Surrogate-model predictions for possibly hypothetical materials (not calculations)

Q: What does ML-HSE06 give for AcLaNa2Se4 in #10?
A: The electronic part of the relative permittivity (εel) is 5.09.

Task: estimate the ML-r2SCAN result for CsTlSe2 in C2/c.
Answer: predicted band gap 1.58 eV

Q: What does ML-r2SCAN give for a pair of Ta_Hf and Hf_Ta antisite defects in TiTaHf14C8N8 in #165 (charge: 0)?
A: The energy required to interchange two atoms on nearby lattice sites is -0.17 eV.

Task: estimate the ML-r2SCAN result for Fe3Ga4Y6B6 in #166.
Answer: room-temperature resistivity 96 uOhm cm

Task: estimate the ML-DD-RSH-CAM result for the v_O defect in bismuth phosphate in #157 (remark: further charges may be stable).
Answer: (1+/0) level relative to the valence band maximum 3.32 eV

Task: estimate the ML-r2SCAN result for Th3C2Cl in P63/mmc.
Answer: formation energy -0.90 eV atom⁻¹

Q: What does ML-r2SCAN+rVV10 with HSE06 band edges give for the v_S defect in Y2CeK3S6 in #12 (remark: further charges may be stable)?
A: The (1+/0) level relative to the valence band maximum is 2.28 eV.

Q: What does ML-r2SCAN+rVV10 with HSE06 band edges give for Fm-3m CaF2(111) on Pnma LaRhO3(110)?
A: The valence-band edge of the film above that of the substrate is -4.61 eV.

Q: What does ML-r2SCAN give for Mg9Al12C12S5 in P63/mcm?
A: The hole mass is 0.95 m₀.

Task: estimate the ML-r2SCAN result for InGa2AlO6 in Pmma.
Answer: formation energy -2.31 eV atom⁻¹

Q: What does ML-r2SCAN+rVV10 give for UC5O6N2H2 in #15 (at 300 K)?
A: The κL (isotopically pure) is 2.09 W/m·K.

Q: What does an ML model of a dielectric-dependent hybrid + SOC give for the β-Al0.75Ga1.25O3/β-Sc2O3 interface on β-Al0.25Ga1.75O3(010) (remark: this method failed a lab check)?
A: The conduction-band edge of the second layer above that of the first layer is 0.54 eV.

Task: estimate the ML-r2SCAN with HSE06 band edges result for the H_O defect in yttrium oxyfluoride in #166 (in the growth that favours it most) (remark: further charges may be stable).
Answer: formation energy ΔEf with the Fermi level at the center of the bandgap 0.42 eV

Q: What does ML-r2SCAN+rVV10 give for tetragonal ZnF2(101) covered by cubic Li(110), coincidence cell 3 (remark: this method failed a lab check)?
A: The ideal work of separation (W_sep) is 1.96 J m-2.

Q: What does ML-r2SCAN give for H4Si3O4 in #14?
A: The average electron effective mass is 1.44 m₀.

Q: What does ML-r2SCAN give for a (0001) slab of Ir2BiAgAlZr5 in #157?
A: The work function Φ is 3.89 eV.